C5H8IN3 in P-1
functional: ML-DFT-r2SCAN
isochoric specific heat at 298 K: 0.691 J/(g K)